Li2SrSnS4 (space group I-42m) by ML-r2SCAN+rVV10 -> valence-band hole effective mass 1.0 m_e
V2O3(OH)2 (space group C2/m), at 300 K by ML-r2SCAN+U -> monoisotopic lattice thermal conductivity 9 W/m-K
Hf8Ga9Si3Ge4 (space group Pm) by ML-r2SCAN -> estimated bandgap 0.0 eV
TiO2(101) (anatase structure) with an Al3Sc(111) overlayer by ML-r2SCAN+rVV10 with HSE06 band edges -> electron injection barrier 0.0 eV
Mg3Sn2O7 (space group I4/mmm) by ML-r2SCAN -> electron effective mass m* 0.3 m_e
HfO2–ZrO2–Lu2O3–Al2O3 glass (50.3 mol% HfO2, 32.7 mol% ZrO2, 9.4 mol% Lu2O3, 7.6 mol% Al2O3) by ML-r2SCAN+rVV10 (remark: a learned potential made the glass) -> E-modulus 140 GPa
AgMgO4Ta (space group I-4, #82), substitutional gold on the magnesium site (Au(Mg)) by ML-r2SCAN with HSE06 band edges (remark: further charges may be stable) -> (0/1-) defect level above the top of the valence band 2.2 eV
Al16OPo8Se31 (space group Cm, #8) by ML-HSEsol -> estimated bandgap 1.6 eV
BaNaP (space group I4_1/acd, #142) by ML-HSE06 -> estimated bandgap 1.5 eV
RbPt5Ge3 (space group Cmcm) by ML-r2SCAN -> estimated bandgap 0.0 eV
B3Co7Dy2 (20-21) (space group P6/mmm, #191) by ML-r2SCAN -> surface energy γ 2.3 J/m2
Ba2MgO15Sr2Ti5 (space group Pm, #6) by ML-r2SCAN -> bulk modulus B 129 GPa